Estimated by a model fitted to DFT

compound, space group, system, method, result
rutile SnO2, P42/mnm, Hf on Sn's site next to Si on Sn's site, ML-predicted DFT-HSE06, "complex binding energy (Hf_Sn (q = 0) + Si_Sn (q = +1) ⇌ (Hf_Sn-Si_Sn) (q = +1), energy released on pairing) 0.32 eV"
beta-silicon nitride, P63/m, boron dopant on a silicon site neighboring a tantalum dopant on a silicon site, surrogate DFT-HSE06, "complex binding energy (B_Si (q = -1) + Ta_Si (q = 0) ⇌ (B_Si-Ta_Si) (q = -1), energy released on pairing) 0.41 eV"
HZO, Pc, "lanthanum dopant on a hafnium site neighboring a hafnium-site vacancy, ordered arrangement of the alloy atoms", ML-predicted DFT-HSE06, "complex binding energy (La_Hf (q = 0) + V_Hf (q = 0) ⇌ (La_Hf-V_Hf) (q = 0), energy released on pairing) 1.22 eV"
CuAu-type InGaAs2, -, "gallium-site vacancy neighboring the vanadium interstitial, ordered arrangement of the alloy atoms", estimated DFT-HSE06, "complex binding energy (EF at the CBM, energy released on pairing) 2.78 eV"